These calculated values have been blurred a little, so none is exact

zincblende ZnSe, aluminum on the zinc site adjacent to chlorine on the selenium site by approximate HSE06 (remark: the host may rearrange around Al_Zn–Cl_Se(0)) -> transition level (2+/0) below Ec 0.44 eV
alpha-quartz SiO2 in P3221, S on O's site next to interstitial H by approximate HSE06 (remark: the host may rearrange around S_O–H_i(+2)) -> double donor level (2+/+) below Ec 7.53 eV
beta-Si3N4, hafnium on the silicon site adjacent to the silicon vacancy by approximate HSE06 (remark: the host may rearrange around Hf_Si–v_Si(-2); Hf_Si–v_Si(-4) may not be converged; Hf_Si–v_Si can rearrange into a lower defect) -> transition level (2-/4-) below Ec 3.18 eV
monoclinic ZrO2 in P2_1/c, monoclinic, germanium on the zirconium site adjacent to nitrogen on the oxygen site by approximate HSE06 (remark: the host may rearrange around Ge_Zr–N_O(+7); Ge_Zr–N_O(+7) may not be converged; Ge_Zr–N_O(+5) has rearranged away from the named sites) -> transition level (7+/5+) below Ec 4.67 eV
beta-Ga2O3 in C2/m, Al on Ga's site next to C on O's site by approximate HSE06 (remark: Al_Ga–C_O(+4) has rearranged away from the named sites; Al_Ga–C_O(+2) has rearranged away from the named sites; the host may rearrange around Al_Ga–C_O(+2)) -> transition level (4+/2+) below Ec 2.24 eV
ZrHfO4 in Pc, monoclinic, aluminum on the hafnium site adjacent to tungsten on the hafnium site, alloy with ordered site occupancy by approximate HSE06 -> double acceptor level (-/2-) below Ec 0.5 eV
hexagonal La2O3 in P-3m1, Ge on La's site next to interstitial H by approximate HSE06 (remark: the host may rearrange around Ge_La–H_i(0); the host may rearrange around Ge_La–H_i(-2)) -> transition level (0/2-) below Ec 0.87 eV
zircon (ZrSiO4), aluminum on the silicon site adjacent to nitrogen on the oxygen site by approximate HSE06 -> double acceptor level (-/2-) below Ec 3.81 eV